# Machine-learning estimates for known or invented materials (not simulated directly)

[ML-r2SCAN with HSE06's shift] non-crystalline SiZrAlOxNy (Si:Zr:Al = 66:17:17, O:N = 83:17) (remark: a learned potential made the glass; this method failed a lab check): estimated band gap energy by the Tauc method = 4.61 eV
[ML-HSE06 on a learned potential's paths] Cs2PbMgTe4 (I-42m), migration of the Cs vacancy, path: the easiest: diffusion barrier = 0.54 eV
[ML-r2SCAN+U] BiCrAsO6 (P42nm) (remark: without LO-TO splitting): highest optical phonon frequency at Γ = 727 cm⁻¹
[ML-r2SCAN meta-GGA] BaCaTa2V2O12 (I-4): high-frequency dielectric constant ε∞ (r2SCAN) = 4.23
[ML-r2SCAN+rVV10] ML InSe contacted by Os(10-10): ideal work of separation (unrelaxed) = 3.60 J/m²
[ML-HSE06 + SOC] In0.3125Ga0.6875As/In0.1875Ga0.8125Sb heterojunction (substrate: GaAs(110)) (remark: this method failed a lab check): valence band offset of In0.3125Ga0.6875As with respect to In0.1875Ga0.8125Sb = -1.09 eV
[ML-r2SCAN+rVV10] tetragonal AgAlS2(101)/bcc W(100) junction, fit 3 (remark: this method failed a lab check): interface separation energy = 2.77 J/m²
[ML-HSE06 + SOC] In0.75Al0.25As0.1875P0.8125/GaAs heterojunction (substrate: InP(001)) (remark: this method failed a lab check): valence band offset of In0.75Al0.25As0.1875P0.8125 with respect to GaAs = -0.59 eV
[ML-r2SCAN meta-GGA] film of Zr3In on a-HfO2 (remark: a learned potential made the glass; this method failed a lab check): effective metal work function = 3.52 eV
[ML-r2SCAN+rVV10] Pd(001)/MgF2(100) (rutile type) stack (remark: this method failed a lab check): work of interfacial separation per unit area = 0.43 J/m²
[ML-r2SCAN meta-GGA] Fe2Ni (Pnma): ωp = 5.97 eV
[ML-r2SCAN+U] C8H24O4P2S (P42/nmc): electron effective mass = 1.28 m₀
[ML-r2SCAN+rVV10] Ta2WSb (P42/mmc), (100) surface: surface formation energy = 2.46 J/m²
[ML-HSE06 + SOC] In0.4375Ga0.5625As0.125P0.875/GaAs0.5P0.5 heterojunction (substrate: GaAs(001)) (remark: this method failed a lab check): conduction band offset of GaAs0.5P0.5 with respect to In0.4375Ga0.5625As0.125P0.875 = 0.14 eV
[ML-r2SCAN meta-GGA] Sr3MoSb3 (P-1): ΔHf = -0.81 eV per atom
[ML-r2SCAN meta-GGA] Yb3CoAlS7 (P63), Al–Co antisite pair, charge: 0: E_f (close antisite pair) = 0.65 eV